crystal & symmetry & case & functional & remark & result \\
\hline
amorphous Ca72Mo20N8 & - & - & ML-r2SCAN & a learned potential made the glass & E$_{form}$ 0.03 eV atom⁻¹ \\
CuMg & P21/m & - & ML-r2SCAN & - & B$_{0}$ 76 GPa \\
rhombohedral MgInAsS(11$\bar{2}$0) surface & #160 & - & ML-r²SCAN+rVV10 & - & ionization potential (IP) 5.29 eV \\
Cd2Ge2Te3Se & Pmn21 & temperature: 300 & ML-r²SCAN+rVV10 & - & directionally averaged lattice thermal conductivity κ$_{l}$ at 300 K for a monoisotopic composition (Peierls–Boltzmann equation, r2SCAN) 1.30 W/(m·K) \\
BaTiO$_{3}$/LaAlO$_{3}$ heterojunction (substrate: KNbO$_{3}$(001)) & - & - & an ML model of a dielectric-dependent hybrid + SOC & this method failed a lab check & valence band discontinuity ΔE$_{v}$ (positive if higher in BaTiO$_{3}$) 0.15 eV \\
amorphous Al38Sr37Si25 oxide & - & - & ML-HSE06 & a learned potential made the glass & predicted band gap including tail states 5.13 eV \\
tetragonal TlFe$_{2}$S$_{2}$(103) surface & #139 & - & ML-r2SCAN & - & surface energy γ 0.39 J m⁻² \\
tetragonal CaGaAlS$_{4}$(100) surface & #82 & - & ML-r2SCAN & - & ionization potential (IP) 6.71 eV \\
amorphous Hf0.7Ge0.3O2 on GaN & - & - & ML-r²SCAN with hybrid band edges & a learned potential made the glass; this method failed a lab check & conduction band offset (Hf$_{0.7}$Ge$_{0.3}$O$_{2}$ relative to GaN) 1.80 eV \\
amorphous SiO$_{2}$/HfO$_{2}$ gate stack with 75% Eu–25% Dy oxide dipole layer & - & - & ML-r2SCAN & a learned potential made the glass; this method failed a lab check; the HfO2 is largely crystalline & threshold voltage shift ΔV$_{th}$ -0.407 V \\
ZnTe$_{0.3125}$S$_{0.6875}$/Al$_{0.125}$Ga$_{0.875}$As$_{0.25}$P$_{0.75}$ heterojunction (substrate: In$_{0.25}$Al$_{0.75}$P(110)) & - & - & ML-HSE06 + SOC & this method failed a lab check & conduction band discontinuity ΔE$_{c}$ (positive if higher in Al$_{0.125}$Ga$_{0.875}$As$_{0.25}$P$_{0.75}$) 0.16 eV \\
monoclinic WB$_{26}$N$_{27}$ & #8 & - & ML-HSE06 & - & predicted bandgap 1.76 eV \\
Pd$_{2}$B(101)/ZnAl$_{2}$Se$_{4}$(100) & - & - & ML-r²SCAN+rVV10 with HSE06 band edges & this method failed a lab check & electron Schottky barrier 1.82 eV \\
LiH & F-43m & (110) surface & ML-r²SCAN+rVV10 & - & ionization potential (IP) 5.68 eV \\
cubic Li$_{3}$MnO$_{4}$ & #215 & - & ML-r²SCAN+U & - & conduction-band effective mass 4.3 m_e \\
La4Sc2As5 & P-3m1 & - & ML-r²SCAN+rVV10 & - & ω$_{p}$ 2.30 eV \\
orthorhombic CaLaAu$_{2}$ & #38 & - & ML-r2SCAN & - & elastic shear modulus 19.3 GPa \\
orthorhombic Sc$_{2}$Fe$_{8}$SiB$_{4}$ & #71 & - & ML-r2SCAN & - & ω$_{p}$ 2.64 eV \\
Ba$_2$LaO$_6$Ru & R$\bar{3}$ & - & ML-HSE06 & - & predicted bandgap 2.43 eV \\
In$_{0.3125}$Ga$_{0.6875}$As$_{0.75}$Sb$_{0.25}$/InP heterojunction (substrate: InAs(001)) & - & - & ML-HSE06 + SOC & this method failed a lab check & conduction band discontinuity ΔE$_{c}$ (positive if higher in InP) 0.29 eV \\
orthorhombic YRuAg(201) surface & #63 & - & ML-RPBE & - & chlorine adsorption energy calculated with the RPBE functional -2.13 eV \\
orthorhombic LaPuS$_{3}$ & #62 & - & ML-r²SCAN+rVV10 & - & average linear thermal expansion coefficient at 300 K 11.0 ×10⁻⁶ K⁻¹ \\
β-Al1.25In0.25Ga0.5O3/β-Al0.5Ga1.5O3 on β-In0.25Ga1.75O3(010) & - & - & an ML model of a dielectric-dependent hybrid + SOC & this method failed a lab check & valence band discontinuity ΔE$_{v}$ (positive if higher in β-Al$_{1.25}$In$_{0.25}$Ga$_{0.5}$O$_{3}$) -0.23 eV \\
Al$_{0.125}$In$_{0.875}$P/Hg$_{0.25}$Cd$_{0.3125}$Mg$_{0.4375}$Se heterojunction (substrate: InP(110)) & - & - & ML-HSE06 + SOC & this method failed a lab check & conduction band discontinuity ΔE$_{c}$ (positive if higher in Hg$_{0.25}$Cd$_{0.3125}$Mg$_{0.4375}$Se) -0.28 eV \\